KSrAg2Te4 (I4mm, No. 107), (100) facet by ML-r2SCAN+rVV10 => vacuum work function 4.4 eV
GaPt3 (P42/mmc), (001) surface by ML-r²SCAN => vacuum work function 4.8 eV